Estimated by a model fitted to DFT

Q: What does estimated hybrid DFT (HSE06) give for C on W's site next to interstitial Cr in 2H-WS2 (P63/mmc)?
A: The binding energy of the complex ((C<sub>W</sub>-Cr<sub>i</sub>)[1-] from C<sub>W</sub>[2-] + Cr<sub>i</sub>[1+], energy released on pairing) is 2.02 eV.

Q: What does ML-predicted hybrid DFT (HSE06) give for In-site Li complexed with Ga-site Ca (Li<sub>In</sub>–Ca<sub>Ga</sub>) in InGaZnO<sub>4</sub> (IGZO) (P2/m) (an ordered alloy)?
A: The binding energy of the complex ((Ca<sub>Ga</sub>-Li<sub>In</sub>)[3-] from Ca<sub>Ga</sub>[1-] + Li<sub>In</sub>[2-], energy released on pairing) is -0.57 eV.

Q: What does estimated hybrid DFT (HSE06) give for an interstitial C atom complexed with O-site Cl (C<sub>i</sub>–Cl<sub>O</sub>) in ceria (CeO<sub>2</sub>)?
A: The binding energy of the complex ((Cl<sub>O</sub>-C<sub>i</sub>)[7+] from Cl<sub>O</sub>[3+] + C<sub>i</sub>[4+], energy released on pairing) is -1.32 eV.

Task: estimate the ML-estimated hybrid DFT (HSE06) result for an interstitial K atom complexed with N-site C (K<sub>i</sub>–C<sub>N</sub>) in hexagonal gallium nitride.
Answer: binding energy of the complex (neutral defects, energy released on pairing) 3.08 eV

Q: What does ML-predicted hybrid DFT (HSE06) give for an interstitial Na atom complexed with an interstitial Co atom (Na<sub>i</sub>–Co<sub>i</sub>) in diamond cubic silicon?
A: The binding energy of the complex ((Co<sub>i</sub>-Na<sub>i</sub>)[1+] from Co<sub>i</sub>[0] + Na<sub>i</sub>[1+], energy released on pairing) is 0.11 eV.

Task: estimate the ML-hybrid DFT (HSE06) result for O-site P complexed with Si-site Fe (P<sub>O</sub>–Fe<sub>Si</sub>) in zircon-type hafnium silicate.
Answer: binding energy of the complex (neutral defects, energy released on pairing) 2.94 eV

Q: What does estimated hybrid DFT (HSE06) give for an interstitial Li atom complexed with an interstitial Co atom (Li<sub>i</sub>–Co<sub>i</sub>) in cuprite (cuprous oxide)?
A: The binding energy of the complex ((Co<sub>i</sub>-Li<sub>i</sub>)[0] from Co<sub>i</sub>[0] + Li<sub>i</sub>[0], energy released on pairing) is 0.62 eV.

Task: estimate the ML-predicted hybrid DFT (HSE06) result for Zr on In's site next to interstitial N in bixbyite In2O3 (Ia-3).
Answer: binding energy of the complex ((Zr<sub>In</sub>-N<sub>i</sub>)[1+] from Zr<sub>In</sub>[1+] + N<sub>i</sub>[0], energy released on pairing) 0.41 eV

Q: What does ML-hybrid DFT (HSE06) give for As on O's site next to a vacancy of O in rhombohedral LaAlO3 (R-3c)?
A: The binding energy of the complex (E<sub>F</sub> at the VBM, energy released on pairing) is -1.82 eV.

Q: What does ML-predicted hybrid DFT (HSE06) give for Be on Al's site next to Fe on Al's site in wurtzite AlN (P63mc)?
A: The binding energy of the complex ((Be<sub>Al</sub>-Fe<sub>Al</sub>)[1+] from Be<sub>Al</sub>[0] + Fe<sub>Al</sub>[1+], energy released on pairing) is 0.14 eV.

Task: estimate the ML-estimated hybrid DFT (HSE06) result for an interstitial Li atom complexed with an O vacancy (Li<sub>i</sub>–V<sub>O</sub>) in beta-gallium oxide.
Answer: binding energy of the complex (neutral defects, energy released on pairing) 0.17 eV

Task: estimate the ML-predicted hybrid DFT (HSE06) result for an interstitial Li atom complexed with Sn-site Be (Li<sub>i</sub>–Be<sub>Sn</sub>) in α-tin monoxide (P4/nmm).
Answer: binding energy of the complex ((Be<sub>Sn</sub>-Li<sub>i</sub>)[1+] from Be<sub>Sn</sub>[0] + Li<sub>i</sub>[1+], energy released on pairing) 0.41 eV

Task: estimate the surrogate hybrid DFT (HSE06) result for Al-site Fe complexed with Al-site Ca (Fe<sub>Al</sub>–Ca<sub>Al</sub>) in sapphire (alumina).
Answer: binding energy of the complex ((Ca<sub>Al</sub>-Fe<sub>Al</sub>)[2-] from Ca<sub>Al</sub>[1-] + Fe<sub>Al</sub>[1-], energy released on pairing) -0.31 eV

Task: estimate the ML-hybrid DFT (HSE06) result for Al on Si's site next to Be on C's site in 4H-SiC (P63mc).
Answer: binding energy of the complex ((Al<sub>Si</sub>-Be<sub>C</sub>)[2-] from Al<sub>Si</sub>[1-] + Be<sub>C</sub>[1-], energy released on pairing) -0.38 eV

Q: What does surrogate hybrid DFT (HSE06) give for an interstitial Na atom complexed with Hf-site Be (Na<sub>i</sub>–Be<sub>Hf</sub>) in ordered Hf<sub>0.5</sub>Zr<sub>0.5</sub>O<sub>2</sub> (Pc) (an ordered alloy)?
A: The binding energy of the complex (neutral defects, energy released on pairing) is 5.41 eV.

Q: What does surrogate hybrid DFT (HSE06) give for Sc-site Zr complexed with O-site As (Zr<sub>Sc</sub>–As<sub>O</sub>) in cubic scandium oxide (Ia-3)?
A: The binding energy of the complex ((As<sub>O</sub>-Zr<sub>Sc</sub>)[6+] from As<sub>O</sub>[5+] + Zr<sub>Sc</sub>[1+], energy released on pairing) is -1.16 eV.